formula & space group & case & theory & remark & result \\
\hline
rock-salt ThSe(100) covered by ferroelectric orthorhombic ZrO2(100) & - & - & ML-r2SCAN+rVV10 & this method failed a lab check & work of separation 1.73 J/m² \\
Y2Se2Te & R-3m & temperature: 300 & ML-r2SCAN+rVV10 & - & mean lattice thermal conductivity with one isotope of each element at 300 K by the Boltzmann equation in r2SCAN 4.8 W/(m K) \\
potassium rhenium fluoride KReF8 & P4/nmm & - & ML-r2SCAN & - & mean electron effective mass 15.0 m_e \\
calcium scandium oxide Ca3Sc4O9 & I4_1/amd & at a temperature of 300 K & ML-r2SCAN & - & isotopically pure lattice thermal conductivity 3.9 W/(m K) \\
SrZrO2S & P4mm & - & ML-r2SCAN & - & shear modulus 39.3 GPa \\
KRh16Be12HgSe4 & P4/mmm & - & ML-r2SCAN & - & shear modulus 53 GPa \\
a-AsSbSe (atomic ratio As:Sb:Se = 11:43:46) & - & - & ML-HSE06 & a learned potential made the glass & predicted gap without tail states 1.60 eV \\
Fm-3m K2SiF6(111) on Pnnm Pd2B(010) & - & - & ML-r2SCAN+rVV10 & this method failed a lab check & work of separation 0.39 J/m² \\
C8H30N4O24Sc2 & P-1 & - & ML-r2SCAN+rVV10 & - & formation energy -1.00 eV/atom \\
Fe(110)/BaWO4(101) (scheelite structure) interface & - & - & ML-r2SCAN+rVV10 with HSE06 band edges & - & electron barrier 1.80 eV \\
barium calcium uranium oxide Ba2CaUO6 & P2_1/c & - & ML-r2SCAN & - & hole mass 3.4 m_e \\
iron cobalt boride Fe2CoB & Cmcm & - & ML-r2SCAN & - & predicted band gap 0.00 eV \\
In0.3125Ga0.6875As0.5Sb0.5/In0.25Al0.75As0.75Sb0.25 on InP(110) & - & - & ML-HSE06 with spin–orbit coupling & this method failed a lab check & hole barrier from the first layer into the second 0.61 eV \\
orthorhombic SrZnO2(001) covered by TiO2(112) [I4_1/amd] & - & - & ML-r2SCAN+rVV10 & this method failed a lab check & work of separation 1.89 J/m² \\
Tm2WO6 & P2/c & neutral O vacancy, O-rich & ML-r2SCAN & - & formation energy 5.74 eV \\
tetragonal Ba2ZnN2(001)/monoclinic TaON(100) junction & - & - & ML-r2SCAN+rVV10 with HSE06 band edges & - & valence offset (film less substrate) 2.45 eV \\